Estimates, from a fitted model

For each compound: ML-estimated band-gap energy [eV]; ML-estimated formation enthalpy [eV/atom]; ML-estimated Debye temperature Θ_D [K]; ML-estimated average atomic volume [Å³]
AgGa0.6In0.4Te2 1.15, -0.31, 170, 30.9
Cr0.8Mo0.2OF4 2.90, -2.14, 230, 13.98
Ag1.96Na0.04GeO2Se (No. 36) 1.72, -0.79, 210, 17.75
Cd0.2Si0.8 0.70, 0.07, 390, 19.92
As2S0.6Se2.4 1.92, -0.17, 180, 25.4
MgSn2WO6 2.52, -2.07, 260, 16.03
Ga2SnPbSe6 1.69, -0.59, 180, 27.1
Si0.1Ge0.9O2 5.14, -2.06, 420, 12.76